Estimates from a network trained on simulations for materials that may not exist (not simulated directly)

Calculations on MgPN2 (space group I41/amd) with ML-r2SCAN, quasi-harmonic to first order yield a r2SCAN-calculated average linear thermal expansivity at T = 300 K of 8.7 10⁻⁶/K.